Calculated results with some random noise added

| Formula | Space group | System | Theory | Remark | Result |
|---|---|---|---|---|---|
| monoclinic HfO2 | P21/c | C on O's site next to Ta on Hf's site | approximate HSE06 | - | pairing energy (Fermi level at the conduction band minimum, positive means attraction) -0.32 eV |
| Co | P63/mmc | F migration by the interstitial mechanism, hcp | approximate r2SCAN | - | 3D migration barrier 0 eV |
| hexagonal BN | - | boron-site vacancy (VB) | approximate HSE06 | v_B(-3) may not be converged; v_B can rearrange into a lower defect | (-2/-3) triple acceptor level above the valence band 4.84 eV |
| Cu2O | Pn-3m | Cl on O's site next to Mg on Cu's site | approximate HSE06 | Cl_O–Mg_Cu can rearrange into a lower defect | pairing energy (Cl_O⁰ + Mg_Cu⁺¹ -> (Cl_O-Mg_Cu)⁺¹, positive means attraction) 0.69 eV |
| 4H-SiC | P6₃mc | oxygen dopant on a carbon site complexed with an aluminum dopant on a silicon site (OC–AlSi) | approximate HSE06 | - | pairing energy (Al_Si⁻¹ + O_C⁺¹ -> (Al_Si-O_C)⁰, positive means attraction) 1.68 eV |
| bulk 2H-WSe₂ | - | silicon diffusing interstitially, q = 0 | approximate r2SCAN | - | energy barrier for migration within the (0 0 1) plane 1.18 eV |
| monoclinic indium gallium zinc oxide (InGaZnO₄) | P2/m | interstitial fluorine complexed with a tin dopant on an indium site (Fᵢ–Sn_In), ordered alloy | approximate HSE06 | Sn_In–F_i(0) is lower with its parts further apart; Sn_In–F_i can rearrange into a lower defect; F_i can rearrange into a lower defect | pairing energy (Sn_In⁺¹ + Fᵢ⁻¹ -> (Sn_In-Fᵢ)⁰, positive means attraction) -0.32 eV |
| diamond (C) | - | substitutional magnesium impurity complexed with a substitutional magnesium impurity (MgC–MgC) | approximate HSE06 | - | pairing energy (neutral defects, positive means attraction) 2.84 eV |
| monoclinic ordered Hf₀.₅Zr₀.₅O₂ | Pc | tantalum dopant on a hafnium site complexed with a gallium dopant on a hafnium site (TaHf–GaHf), ordered alloy | approximate HSE06 | - | (+1/0) donor level above the valence band 0.87 eV |
| gallium nitride (GaN) | - | interstitial hydrogen complexed with a phosphorus dopant on a nitrogen site (Hᵢ–P_N) | approximate HSE06 | - | pairing energy (Fermi level at the valence band maximum, positive means attraction) -0.27 eV |
| zincblende Si₀.₅Ge₀.₅ | - | silicon-site vacancy complexed with a boron dopant on a germanium site (VSi–BGe), ordered alloy | approximate HSE06 | - | pairing energy (B_Ge⁻¹ + V_Si⁰ -> (B_Ge-V_Si)⁻¹, positive means attraction) 0.24 eV |
| zinc-blende GaAs | F-43m | C on As's site next to Zn on Ga's site | approximate HSE06 | - | pairing energy (C_As⁻¹ + Zn_Ga⁻¹ -> (C_As-Zn_Ga)⁻², positive means attraction) -0.17 eV |
| corundum (Al₂O₃) | - | lanthanum dopant on an aluminum site complexed with a fluorine dopant on an oxygen site (LaAl–FO) | approximate HSE06 | - | pairing energy (F_O⁻¹ + La_Al⁰ -> (F_O-La_Al)⁻¹, positive means attraction) 1.42 eV |
| diamond cubic Si | Fd-3m | B on Si's site next to Pt on Si's site | approximate HSE06 | - | pairing energy (B_Si⁻¹ + Pt_Si⁺² -> (B_Si-Pt_Si)⁺¹, positive means attraction) 0.44 eV |
| aluminum nitride (AlN) | - | silicon dopant on an aluminum site complexed with an oxygen dopant on a nitrogen site (SiAl–ON) | approximate HSE06 | - | (0/-1) acceptor level below the conduction band -0.15 eV |
| hexagonal La₂O₃ | - | oxygen-site vacancy complexed with a fluorine dopant on an oxygen site (VO–FO) | approximate HSE06 | - | pairing energy (Fermi level at the conduction band minimum, positive means attraction) 0.37 eV |